Machine-learning estimates, not calculations

ML-r²SCAN+rVV10 gives a ZrW2(110) [Fd-3m]/Ga2O3(01-12) [R-3c] stack (remark: this method failed a lab check: work of separation) a work of separation of 3 J/m².
ML-r²SCAN+rVV10 gives the interface between Pt(111) and B-terminated W2B(001) (remark: this method has passed no lab check, and failed one on pairs that react) a work of separation of 4.5 J/m².
ML-r²SCAN+rVV10 predicts that an Ir3Si4(100) [Pnma]/GeSe(100) [Pnma] stack (remark: this method failed a lab check: work of separation) has a work of separation of 1.1 J/m².
ML-r²SCAN+rVV10 gives a NbP(001) [I4_1md]/Ca2Sn(100) [Pnma] stack (remark: this method failed a lab check: work of separation) a work of separation of 2 J/m².
ML-r²SCAN+rVV10 gives a NdB6(111) [Pm-3m]/V3Sn(100) [Pm-3n] stack a work of separation of 2.8 J/m².
ML-r²SCAN+rVV10 predicts that a TiGa3(112) [I4/mmm]/BeS(110) [F-43m] stack (remark: this method failed a lab check: work of separation) has a work of separation of 0.8 J/m².
ML-r²SCAN+rVV10 gives Pnma NiSi(001) on I4/mmm HfH2(112) a work of separation of 3.7 J/m².
ML-r²SCAN+rVV10 predicts that a MoGe2(001) [Pnma]/Fe(110) [Im-3m] stack has a work of separation of 3.9 J/m².
ML-r²SCAN+rVV10 predicts that an IrSi(010) [Pnma]/TiC(100) [Fm-3m] stack has a work of separation of 2.7 J/m².
ML-r²SCAN+rVV10 predicts that Pm-3m SrMg(100) on P63/mmc Re(10-10) has a work of separation of 2.7 J/m².
ML-r²SCAN+rVV10 predicts that a GdGaO3(100) [Pnma]/Tm2O3(110) [Ia-3] stack has a work of separation of 2 J/m².
ML-r²SCAN+rVV10 gives a LiTl(110) [Pm-3m]/WC(10-11) [P-6m2] stack a work of separation of 2.3 J/m².
ML-r²SCAN+rVV10 predicts that a Zr9S2(001) [I4_1/amd]/SrTe(100) [Fm-3m] stack (remark: this method failed a lab check: work of separation) has a work of separation of 1.1 J/m².
ML-r²SCAN+rVV10 predicts that Pnma NiSi(111) on P63/mmc Ru(0001) has a work of separation of 4.6 J/m².
ML-r²SCAN+rVV10 predicts that a HfSi(001) [Pnma]/Na2O(111) [Fm-3m] stack (remark: this method failed a lab check: work of separation) has a work of separation of 1.8 J/m².
ML-r²SCAN+rVV10 gives a BaCu2O2(001) [I4_1/amd]/CrN(100) [Fm-3m] stack a work of separation of 1.4 J/m².
ML-r²SCAN+rVV10 predicts that a Pt2Si(101) [I4/mmm]/In2Se3(10-10) [P6_1] stack (remark: this method failed a lab check: work of separation) has a work of separation of 1.3 J/m².
ML-r²SCAN+rVV10 predicts that a Cu(111) [Fm-3m]/Co(10-11) [P6_3/mmc] stack has a work of separation of 4 J/m².
ML-r²SCAN+rVV10 predicts that a NbSe3(10-1) [P2_1/m]/NaN3(01-12) [R-3m] stack (remark: this method failed a lab check: work of separation) has a work of separation of 0.3 J/m².
ML-r²SCAN+rVV10 gives a ZrGe(010) [Pnma]/K2HgO2(001) [I4/mmm] stack (remark: this method failed a lab check: work of separation) a work of separation of 0.5 J/m².
ML-r²SCAN+rVV10 gives W(110) on Ta-ended Ta2B(001) (CuAl2 structure) (remark: this method has passed no lab check, and failed one on pairs that react) a work of separation of 5.9 J/m².
ML-r²SCAN+rVV10 predicts that a NiGe(001) [Pnma]/TiSi2(010) [Cmcm] stack has a work of separation of 2.9 J/m².
ML-r²SCAN+rVV10 predicts that I-42m Ag2ZnSnS4(001) on Pa-3 RuS2(100) has a work of separation of 0.8 J/m².
ML-r²SCAN+rVV10 predicts that the interface between Al(001) and LaScO3(001) (remark: this method failed a lab check: a work of adhesion's change between two substrates) has a work of separation of 1.5 J/m².
ML-r²SCAN+rVV10 predicts that a Nb4O5(101) [P4_2/nmc]/HfTe5(010) [Cmcm] stack has a work of separation of 1 J/m².
ML-r²SCAN+rVV10 predicts that a TaGe2(10-10) [P6_222]/PtSn(10-10) [P6_3/mmc] stack has a work of separation of 2.3 J/m².
ML-r²SCAN+rVV10 gives a Pt(110) [Fm-3m]/NbP(001) [I4_1md] stack a work of separation of 5 J/m².
ML-r²SCAN+rVV10 predicts that a HfMo2(111) [Fd-3m]/NbSi2(0001) [P6_222] stack has a work of separation of 5.1 J/m².
ML-r²SCAN+rVV10 gives a UO3(100) [Pm-3m]/Pb2ZrTiO6(110) [I4mm] [perovskite (100)] stack a work of separation of 1.1 J/m².
ML-r²SCAN+rVV10 predicts that a Ti3AlC2(0001) [P6_3/mmc]/ZrW2(111) [Fd-3m] stack has a work of separation of 5.5 J/m².
ML-r²SCAN+rVV10 gives a TaP(101) [I4_1md]/Ti(10-11) [P6_3/mmc] stack a work of separation of 4.9 J/m².
ML-r²SCAN+rVV10 gives a PtCoO2(0001) [R-3m]/Gd2Ti2O7(100) [Fd-3m] stack (remark: this method failed a lab check: work of separation) a work of separation of 1.8 J/m².